| crystal | space group | theory | electronic permittivity by r2SCAN |
|---|---|---|---|
| W7S22 | P-4 | ML-r2SCAN meta-GGA | 6.5 |